Estimated by a model fitted to DFT

estimated r2SCAN+rVV10 run on cubic CoSi2 (111) on an orthorhombic Cu2SnTe3 (101) substrate finished: work of separation = 1.52 J m⁻²
estimated r2SCAN+rVV10 run on cubic Pd16S7 (110) on an A15 Cr3Si (110) substrate finished: work of separation = 4.55 J m⁻²
estimated r2SCAN+rVV10 run on cubic TiW (110) [bcc (110)] on a stannite Cu2CdGeTe4 (103) substrate (remark: this method failed a lab check: work of separation) finished: work of separation = 2.66 J m⁻²
estimated r2SCAN+rVV10 run on rhombohedral Ni3C (01-12) on a tetragonal PtS (110) substrate (remark: this method failed a lab check: work of separation) finished: work of separation = 2.84 J m⁻²
estimated r2SCAN+rVV10 run on Td-WTe2 (001) on a cubic Rb2O (110) substrate (remark: this method failed a lab check: work of separation) finished: work of separation = 0.48 J m⁻²
estimated r2SCAN+rVV10 run on cubic ScPt3 (100) on a perovskite NdRhO3 (001) substrate (remark: this method failed a lab check: work of separation) finished: work of separation = 3.04 J m⁻²
estimated r2SCAN+rVV10 run on α-V2C (110) on a tetragonal Nb3Si (110) substrate finished: work of separation = 4.6 J m⁻²
estimated r2SCAN+rVV10 run on tetragonal TaAs (103) on a rhombohedral Sr2NI (0001) substrate (remark: this method failed a lab check: work of separation) finished: work of separation = 0.22 J m⁻²
estimated r2SCAN+rVV10 run on cubic RuAl (111) on a fcc Ni (100) substrate finished: work of separation = 4.2 J m⁻²
estimated r2SCAN+rVV10 run on R3m NiS(02-21) on P63/mmc Os(10-10) finished: work of separation = 3.11 J m⁻²
estimated r2SCAN+rVV10 run on Fdd2 Au2O3(110) on Fm-3m RbF(100) finished: work of separation = 0.99 J m⁻²
estimated r2SCAN+rVV10 run on rhombohedral Bi2Te2S (0001) on a rhombohedral YI3 (0001) substrate finished: work of separation = 0.22 J m⁻²